# Machine-learning estimates for known or invented materials (not first-principles results)

glassy Zn0.78Y0.22O1.11 by ML-r2SCAN+rVV10 (remark: a learned potential made the glass) -> Young's modulus 92 GPa
amorphous Bi₀.₅₆La₀.₃₁Ti₀.₁₃O₁.₅₆₅ by ML-r2SCAN+rVV10 (remark: a learned potential made the glass) -> Young's modulus 53 GPa